Surrogate-model predictions for real and hypothetical materials (not calculations):

When Si(110) with a NbTe2 overlayer, with Pt segregation is calculated with ML-r²SCAN with HSE06 band edges (remark: this method failed a lab check), the barrier height ΦBp is 0.60 eV.
When ZrBi on Ga2AsP(001) is calculated with ML-r²SCAN with HSE06 band edges (remark: this method failed a lab check), the barrier height ΦBp is 0.93 eV.